Values estimated by a neural network for possibly hypothetical materials (not simulated directly)

trigonal Sr8Zr6Ga40Ir2Ru7 (P3m1) / ML-r2SCAN meta-GGA / colour CIELAB (L*) 77.5
tetragonal Cr8GaB (I4mm) / ML-r2SCAN meta-GGA / colour CIELAB (L*) 78.2
Ca2Au2Pt4P (I4/mmm) / ML-r2SCAN meta-GGA / colour CIELAB (L*) 77.4
Mg3Sn2Ga9 (Immm) / ML-r2SCAN meta-GGA / colour CIELAB (L*) 90.5
monoclinic Y4Hf4Nb2Ag5Sn3 (P21) / ML-r2SCAN meta-GGA / colour CIELAB (L*) 76.2
tetragonal ZrGa14Ge5Sb (I-42m) / ML-r2SCAN meta-GGA / colour CIELAB (L*) 86.3
orthorhombic BaLa2NbP4 (Cmcm) / ML-r2SCAN meta-GGA / colour CIELAB (L*) 66.5
orthorhombic Mn2RhPd (Amm2) / ML-r2SCAN meta-GGA / colour CIELAB (L*) 80.8
YGeIrPd (F-43m) / ML-r2SCAN meta-GGA / colour CIELAB (L*) 73.4
hexagonal YAgHg (P-62m) / ML-r2SCAN meta-GGA / colour CIELAB (L*) 79.4
orthorhombic ZnAlSi (Pnma) / ML-r2SCAN meta-GGA / colour CIELAB (L*) 87.1
tetragonal NTaAgAl (P4mm) / ML-r2SCAN meta-GGA / colour CIELAB (L*) 78.7
orthorhombic MgCu2Si (Cmcm) / ML-r2SCAN meta-GGA / colour CIELAB (L*) 80.3
orthorhombic CuAuAl2 (Pmm2) / ML-r2SCAN meta-GGA / colour CIELAB (L*) 86.5
orthorhombic ScW4N6 (Cmcm) / ML-r2SCAN meta-GGA / colour CIELAB (L*) 70.5
hexagonal CuSe2 (P63/mmc) / ML-r2SCAN meta-GGA / colour CIELAB (L*) 71.2
orthorhombic GeNbSe3 (Pnma) / ML-r2SCAN+rVV10 / colour CIELAB (L*) 65.2
YTeIrSi2 (P-62m) / ML-r2SCAN meta-GGA / colour CIELAB (L*) 72.8
trigonal ordered Y2Mg0.5Zn0.5Al4Pd3 (P-3m1) / ML-r2SCAN meta-GGA / colour CIELAB (L*) 79.7
tetragonal SmZrNbAu (P4mm) / ML-r2SCAN meta-GGA / colour CIELAB (L*) 80.3
monoclinic Y4PdSeFe2 (P2/m) / ML-r2SCAN meta-GGA / colour CIELAB (L*) 73.2
cubic LuRu2 (Fd-3m) / ML-r2SCAN meta-GGA / colour CIELAB (L*) 87.2
rhombohedral Ta6Ti2Nb3B24Au6 (R-3m) / ML-r2SCAN meta-GGA / colour CIELAB (L*) 78.6
hexagonal Al2ZnSn3Rh6 (P-6m2) / ML-r2SCAN meta-GGA / colour CIELAB (L*) 77.3
rhombohedral Cu3Cd3S8 (R-3m) / ML-r2SCAN meta-GGA / colour CIELAB (L*) 55.3
tetragonal CrCoNi2 (I4/mcm) / ML-r2SCAN meta-GGA / colour CIELAB (L*) 84.9
orthorhombic Ba8Y4InPd6 (Pmma) / ML-r2SCAN meta-GGA / colour CIELAB (L*) 74.6
Ba9HfMg5Sc2N5 (Cm) / ML-r2SCAN meta-GGA / colour CIELAB (L*) 67.9
tetragonal HfMn3Al7Cu11Rh3 (P4/mmm) / ML-r2SCAN meta-GGA / colour CIELAB (L*) 78.7
HfMoC2 (R-3m) / ML-r2SCAN meta-GGA / colour CIELAB (L*) 74.5
tetragonal Pt9AgGa2 (P4/mmm) / ML-r2SCAN meta-GGA / colour CIELAB (L*) 84.7
orthorhombic Fe5ZnB2 (Immm) / ML-r2SCAN meta-GGA / colour CIELAB (L*) 78.4